Properties predicted by machine learning for materials that may not exist:

| Formula | Space group | Theory | Estimated energy gap [eV] |
|---|---|---|---|
| GePo3O8 | Ia-3, no. 206 | ML-HSE06 | 4.31 |
| InSnSe3 | P-31m, no. 162 | ML-HSE06+D3 | 1.00 |
| CuCdO2 | I41/amd | ML-HSE06 | 2.34 |
| Cu2ZnGeSeS3 | C2, no. 5 | ML-HSE06 | 1.51 |
| BaIn4Ga2Sn2C | Pnma, no. 62 | ML-HSE06 | 0.00 |
| Cd3Bi4Te11Pd3 | R-3m, no. 166 | ML-HSE06 | 0.00 |
| Eu4Be4Si10GeN20 | P-421m | ML-HSE06 | 2.55 |
| YCoP2 | P4/nmm, no. 129 | ML-HSE06 | 0.00 |
| Sc2Zr10Ga4C7Br | R-3m, no. 166 | ML-HSE06 | 0.00 |
| WMoO4 | Cmmm, no. 65 | ML-HSE06 | 0.15 |
| Rb6Na3Tl2Sn6Br27 | I212121, no. 24 | ML-HSE06 | 2.34 |
| Mg2SnGeP4 | I-4, no. 82 | ML-HSE06 | 2.25 |
| Ga3Al2P3S3 | Pmm2, no. 25 | ML-HSE06 | 2.41 |
| CsLaMnSe3 | Cmcm, no. 63 | ML-HSE06 | 3.01 |
| Sr2MgTeO6 | C2/m | ML-HSE06 | 4.68 |
| LiMoOF4 | P4/n | ML-GW (G₀W₀@r2SCAN) | 4.35 |